At the ML-r2SCAN level, AgPd7Se2 in I4/mmm shows an average interband ε₂ between 800 and 2500 nm of 39.2.

At the ML-r2SCAN+rVV10 level, GaIn2BaSbN2 in P3m1 shows a constant-volume specific heat (Cv, 298 K) of 0.266 J/(g K).